Estimates, from a fitted model

For each compound: ML-estimated bandgap [eV]; ML-estimated Debye θ [K]
GeV4Te4S4: 0.16, 255
RbInTe₂O₆: 3.93, 248
KRb₂ScBr₆: 4.01, 148
Pb₀.₉₃Ba₀.₀₇S: 0.71, 194
Tl₁.₉₅K₀.₀₅Se: 0.62, 101
CdAl₂.₀₈Ga₁.₉₂Sb₄S (R3m, No. 160): 1.09, 251
CuGa₀.₃₈Al₀.₆₂O₂: 2.95, 550
ScTeBr: 1.54, 195